# Approximate values from a learned model for real and hypothetical materials (not first-principles results)

Ti(0001) in contact with Al-terminated 211 MAX-type Ti₂AlC(0001) by ML-r2SCAN+rVV10 (remark: this method failed a lab check) → interfacial cleavage energy 3.73 J m⁻²
Au(111) in contact with fluorite-type SrF₂(110) by ML-r2SCAN+rVV10 (remark: this method failed a lab check) → interfacial cleavage energy 0.44 J m⁻²